Estimated by a model fitted to DFT

Compound, Functional, Work of separation per unit area [J/m2]
LaNi2 (100)/WN (0001) stack, ML-estimated r²SCAN+rVV10, 4.1